ML-r2SCANh predicts that YCuSe2 (P3m1) has an optical dielectric constant of 7.73.

ML-r2SCAN gives YPt4Sr (#187) an estimated energy gap of 0.00 eV.

ML-RPBE predicts that the (20-25) surface of Ti5Mo2Zn2C6 (#166) has a sulfur adsorption energy calculated with the RPBE functional of -2.15 eV.

ML-r2SCAN+rVV10 predicts that TiGeO4 (#88) has a bulk modulus of 243 GPa.

ML-r2SCAN gives the (0 1 2) surface of Zr2AuGe (#11) a WF of 4.20 eV.

ML-DD-r2SCANH with spin-orbit coupling gives Cu2MnHfS4 (C2/m) an estimated energy gap of 1.54 eV.

ML-r2SCAN predicts that TlTaNb12O33 (#47) has a bulk modulus of 68 GPa.

ML-r2SCAN+rVV10 gives a-Sn0.64Al0.22Ga0.14O1.82 (remark: a learned potential made the glass) a modulus of elasticity in tension of 138 GPa.

ML-r2SCAN predicts that a-HfO2 with a largely disordered Zr3Ni overlayer (remark: a learned potential made the glass) has a W_sep (unrelaxed) of 3.86 J/m^2.

ML-r2SCAN gives C15H13N3 (#2) (temperature: 300) an average LTC at 300 K excluding isotope scattering, from r2SCAN Boltzmann transport calculations of 1.60 W m-1 K-1.

ML-r2SCAN with HSE06 band edges predicts that AlGaAs2(110) with a V5Si3 overlayer (remark: this method failed a lab check) has an Ec − EF at the interface of 0.74 eV.

ML-r2SCAN predicts that Sr18MgGe8O36 (#12) has an optical dielectric constant of 3.66.

ML-r2SCAN+rVV10 gives monolayer arsenene on HfTe2 a Wad (unrelaxed) of 0.22 J/m^2.

ML-r2SCAN gives HfTi3C4 (Pm-3m) a resistivity ρ at 300 K of 14.2 uOhm cm.

ML-HSE06, on the structure from r2SCAN+U predicts that Mg2Co(PSe4)2 (P21/c) has an optical dielectric constant of 5.79.

ML-r2SCAN+rVV10 gives the Fe(100) (Im-3m)/BaZnO2(01-12) (P3121) interface (remark: this method failed a lab check) a work of separation (WoS) of 1.72 J/m^2.